Machine-learning estimates, not calculations

formula	method	interface separation energy [J/m^2]
tetragonal TaAs(103) on top of hexagonal NiSb(0001)	ML-r2SCAN+rVV10	2.85